Estimates, from a fitted model

ML-estimated E_g [eV]
AlPd3N5, 1.2
Zr0.9Si0.1S3, 2.0
K2Ba3(P2O7)2, 6.6
Li2SbAgS4 (Fddd), 2.1
Ru0.6Ir0.4S1.9, 1.2
BaFe1.611Mn0.179Se3, 0.41
NaCs2Sr2BiI10, 2.3
BaPr0.06La1.94S4, 2.8
K1.98Rb0.02ZrGe2O7, 5.1
In0.98Nd0.02P, 1.4
Y3CS6Cl, 2.8
YbBiV2S8, 0.68
CrO0.7S0.3Br, 1.7
CsHo0.2Er1.8Te5Ag3, 1.2
Al4InAgO8, 4.3
Cd0.75Zn0.25Se, 1.8
BiI2, 1.3
Fe3HgAs5O15, 2.4
Ti0.7Pb0.3O2 (P4_2/mnm), 2.7
Rb2SiP1.95As0.05Se6, 2.1
CaRh2Se4, 0.79
CsSbGeSe5 (Pbam), 1.6
Ga0.25Al0.75P, 2.4
EuS3, 1.5
Al2Ge2Pb2S9, 2.4
CsGd(SO4)2 (P2/c), 6.6
Ag1.95Hg0.5Zn0.6Sn0.96Se4, 0.9
Sc0.25Al0.75F3, 10.2
Ca0.7Sr1.3CdTeO6, 3.8
K3AlSb2, 1.2
Sr0.3Sn0.7O, 2.4
KTmCdSe3, 2.5